# Properties predicted by machine learning for known or invented materials (not first-principles results)

ML-r2SCAN+rVV10 run on AgMg(110) on Ga2O3(010) (β-gallia structure) (remark: this method failed a lab check) finished: work of separation = 2.0 J/m²
ML-r2SCAN+rVV10 run on Au(111)/MoN-ended MoN(11−20) stack (remark: this method failed a lab check) finished: work of separation = 2.4 J/m²
ML-r2SCAN+rVV10 run on TiN(001)/β-silicon nitride-structured Si3N4(10−10) stack (remark: this method failed a lab check) finished: work of separation = 2.0 J/m²
ML-r2SCAN+rVV10 run on CuZn(110)/N-ended Ti3AlN(001) stack (remark: this method failed a lab check) finished: work of separation = 2.4 J/m²
ML-r2SCAN+rVV10 run on Ga(010) on Ta2C(01−12) (anti-CdI2 structure) (remark: this method failed a lab check) finished: work of separation = 3.1 J/m²
ML-r2SCAN+rVV10 run on Re(0001)/tetragonal zirconia-structured HfO2(001) stack (remark: this method failed a lab check) finished: work of separation = 1.6 J/m²
ML-r2SCAN+rVV10 run on W(110)/VSi2(11−21) stack (remark: this method failed a lab check) finished: work of separation = 4.8 J/m²
ML-r2SCAN+rVV10 run on Al(111)/LiYF4(101) stack (remark: this method failed a lab check) finished: work of separation = 0.4 J/m²
ML-r2SCAN+rVV10 run on Y(0001)/MgWO4(010) stack (remark: this method failed a lab check) finished: work of separation = 2.1 J/m²
ML-r2SCAN+rVV10 run on Ag(001)/Ta3N5(110) stack (remark: this method failed a lab check) finished: work of separation = 1.1 J/m²
ML-r2SCAN+rVV10 run on Fe(110)/BaO(001) stack (remark: this method failed a lab check) finished: work of separation = 1.1 J/m²
ML-r2SCAN+rVV10 run on Zr(0001)/baddeleyite-structured ZrO2(111) stack (remark: this method failed a lab check) finished: work of separation = 2.3 J/m²
ML-r2SCAN+rVV10 run on NiAl(110)/Ga-ended Ti2GaC(0001) stack (remark: this method failed a lab check) finished: work of separation = 2.8 J/m²
ML-r2SCAN+rVV10 run on Pt(111) on MoO2(100) (tugarinovite structure) (remark: this method failed a lab check) finished: work of separation = 1.7 J/m²
ML-r2SCAN+rVV10 run on Cu(001)/CaZrO3(001) stack (remark: this method failed a lab check) finished: work of separation = 1.2 J/m²
ML-r2SCAN+rVV10 run on W(110)/HfSi(111) stack (remark: this method failed a lab check) finished: work of separation = 4.4 J/m²
ML-r2SCAN+rVV10 run on CuZn(110)/NaF(110) stack (remark: this method failed a lab check) finished: work of separation = 0.6 J/m²
ML-r2SCAN+rVV10 run on Au(001)/LaInO3(001) stack (remark: this method failed a lab check) finished: work of separation = 1.1 J/m²
ML-r2SCAN+rVV10 run on Pt(111)/Ta-ended tungsten carbide-structured TaN(10−11) stack (remark: this method failed a lab check) finished: work of separation = 5.4 J/m²
ML-r2SCAN+rVV10 run on Pt(001)/VN(110) stack (remark: this method failed a lab check) finished: work of separation = 3.7 J/m²
ML-r2SCAN+rVV10 run on Pb(111)/LiCl(110) stack (remark: this method failed a lab check) finished: work of separation = 0.3 J/m²
ML-r2SCAN+rVV10 run on Sb(0001)/Bi2O3(010) stack (remark: this method failed a lab check) finished: work of separation = 0.3 J/m²
ML-r2SCAN+rVV10 run on Pt3Sn(111) on WO2(100) (tugarinovite structure) (remark: this method failed a lab check) finished: work of separation = 1.7 J/m²
ML-r2SCAN+rVV10 run on Cu(111) on C-ended MoC(0001) (tungsten carbide structure) (remark: this method failed a lab check) finished: work of separation = 4.6 J/m²